Output of a DFT surrogate for real and hypothetical materials (not calculations)

TiVO4(NO3) in Pcca, orthorhombic, v_V
functional: ML-r2SCAN+rVV10 with HSE06 band edges
remark: further charges may be stable
transition level above valence band (+1/0): 1.35 eV

Zr2SeS3 in C2/m, Al on Zr's site
functional: ML-DD-RSH-CAM
remark: further charges may be stable
transition level above valence band (0/-1): 0.20 eV

MgNi3 in R-3m, rhombohedral
functional: ML-r2SCAN
bulk modulus: 148 GPa

α-ZrNBr
functional: ML-r2SCAN+rVV10
shear modulus: 29.8 GPa